Formula	Symmetry	Case	Theory	Result
tetragonal HfRhSc	P4/nmm	(102) face	ML-DFT (r2SCAN)	isotropic surface stress f (tensile positive) 1.7 N/m
monoclinic S2Sc6Se3Sn	C2/m	-	ML-DFT (r2SCAN)	N(EF) 0.47 per eV per atom
Cmcm FeAl6(001) on P63/mmc Ru(0001)	-	-	ML-r2SCAN+rVV10	minimum distance across the interface d_min 2.4 angstrom
orthorhombic Na2Pd2V3	Cmmm	-	ML-DFT (r2SCAN)	energy of the lowest-lying plasmon 9 eV